ML-r2SCAN+rVV10 predicts that a film of MgAg(100) on Sr₃SiO(001), lattice match 2 has a potential step due to the interface dipole of 2.03 eV.